Machine-learning estimates, not calculations

crystal; functional; remark; work of separation [J/m²]
Sc2O2S(0001)/NaBiO3(0001) stack; estimated r2SCAN+rVV10; -; 0.59
HfB12(110)/TiRu(110) stack; estimated r2SCAN+rVV10; -; 5.27
DyH2(111)/HgCdTe2(100) [zincblende (110)] stack; estimated r2SCAN+rVV10; this method failed a lab check: work of separation; 1.23
TiAlN2(001) [rock salt (100)]/CuS2(100) stack; estimated r2SCAN+rVV10; -; 2